According to ML-HSE06 with spin–orbit coupling, an Al₀.₂₅In₀.₇₅As/GaSb₀.₅P₀.₅ heterostructure (substrate: In₀.₁₂₅Ga₀.₈₇₅As(001)) (remark: this method failed a lab check) has a valence band step from GaP₀.₅Sb₀.₅ to In₀.₇₅Al₀.₂₅As of -0.24 eV.
At the ML model of the study of adsorption in HSE06 (starting from r2SCAN+rVV10's structures) level, Bi₄O₃S₃(010) in Pmc2₁ shows a HSE06 adsorption energy of CO of -0.14 eV.
According to an ML model of the study of a defect (r2SCAN+rVV10, against HSE06's band edges), a Be interstitial defect (Beᵢ) in palladium disulfide (PdS₂) in P1̄ (remark: further charges may be stable) has a ΔE_f of the defect at midgap under optimal growth conditions for its formation of 1.86 eV.
At the ML-r2SCAN with hybrid band edges level, amorphous La0.6Be0.4O1.3 on Si3Ge (remark: a learned potential made the glass; this method failed a lab check) shows a conduction band step from Si₃Ge to La₀.₆Be₀.₄O₁.₃ of 2.37 eV.